Approximate values from a learned model for materials that may not exist (not first-principles results).

With ML-r²SCAN+rVV10 with HSE06 band edges, we obtain for a hexagonal Ru(10-10)/hexagonal CaIn2P2(0001) Schottky contact (remark: this method failed a lab check) an electron barrier of 1.15 eV.
With ML-r²SCAN+rVV10, we obtain for C11H9FN2O5 (P-1) a hole mass of 12.0 m_e.
Calculations on Ba3P2O2S6 (P-3m1) with ML-r²SCAN+rVV10 yield a hole mass of 0.93 m_e.
With ML-GGA-PBEsol, we obtain for tetragonal SrScO (P4/nmm, No. 129) a resistivity at 300 K of 26.1 μΩ cm.
With ML-r²SCAN, we obtain for a neutral Ti vacancy in rhombohedral Ti5Sn2N3 (R-3m, No. 166) (μ_Ti at the Ti-rich limit) a formation energy of 1.86 eV.
With ML-r²SCAN, we obtain for hexagonal W3MoS8 (P-6m2, No. 187) an electronic permittivity by r2SCAN of 10.9.
With ML-r²SCAN+rVV10, we obtain for K3RbHgBiAs (Pnma) a hole mass of 1.59 m_e.
With ML-r²SCAN+rVV10, we obtain for amorphous B66Bi15Si14Ir5 oxide (remark: a learned potential made the glass) a density of 3.63 g/cm³.
With ML-r²SCAN, we obtain for Si0.56Ca0.3Zr0.14O1.7 glass (remark: a learned potential made the glass) a static dielectric constant of 8.6.
With ML-r²SCAN+rVV10, we obtain for PdZnIn (Pnma) a bulk modulus of 115 GPa.
Calculations on tetragonal LiIn2Se4 (P-42m, No. 111) with ML-r²SCAN+rVV10 yield a formation energy of -0.72 eV/atom.
Calculations on a single tellurium impurity atom in face-centered cubic zinc metal with ML-r²SCAN yield a heat of solution from its element of 1.21 eV.
Calculations on Te0.65Ta0.27Se0.08 glass with ML-r²SCAN with HSE06's shift (remark: a learned potential made the glass; this method failed a lab check) yield a predicted Tauc gap of 1.21 eV.
Calculations on La0.46Hf0.47Y0.07O1.74 glass with ML-r²SCAN with HSE06's shift (remark: a learned potential made the glass; this method failed a lab check) yield a predicted Tauc gap of 5.41 eV.
Calculations on Se0.63Sb0.32Te0.05 glass with ML-r²SCAN+rVV10 (remark: a learned potential made the glass) yield a Young's modulus of 19.9 GPa.
Calculations on an Al dopant on a Mg site in rhombohedral magnesium titanium trioxide (MgTiO3) (R-3, No. 148) with ML-HSE (remark: further charges may be stable) yield a transition level above valence band (+1/0) of 4.38 eV.
With ML-r²SCAN with HSE06's shift, we obtain for Al0.56Sr0.27Zr0.1Nb0.07O1.48 glass (remark: a learned potential made the glass; this method failed a lab check) a predicted Tauc gap of 5.00 eV.
With ML-r²SCAN, we obtain for trigonal HgRe2O8 (P-3m1, No. 164) a predicted band gap of 3.76 eV.
Calculations on the (110) surface plane of cubic ZrGa4Sn (F-43m, No. 216) with ML-r²SCAN yield a work function of 4.19 eV.
With ML-r²SCAN with HSE06's shift, we obtain for amorphous Ta89Ca11 oxynitride with 47% N (remark: a learned potential made the glass; this method failed a lab check) a predicted Tauc gap of 3.25 eV.
Calculations on the (101) surface plane of tetragonal Pd3Cu (P42/mmc, No. 131) with an ML model of the study of adsorption in HSE06 (starting from r²SCAN's structures) yield an adsorption energy of H by HSE06 of -0.67 eV.
With ML-r²SCAN+rVV10, we obtain for the (100) surface plane of orthorhombic SiO(SO3) (Pna21, No. 33) a surface energy of 0.52 J/m2.
With an ML model of a dielectric-dependent hybrid+SOC, we obtain for the SrHfxGe1−xO3 (x = 0.5)/CaSnO3 interface, pseudomorphic on La0.5Y0.5Al0.25Lu0.75O3(001) (remark: this method failed a lab check) an electron barrier from the first layer into the second of -2.45 eV.
With ML-r²SCAN+rVV10, we obtain for amorphous Y47Bi40Ti13 oxide (remark: a learned potential made the glass) a formation energy of -2.81 eV/atom.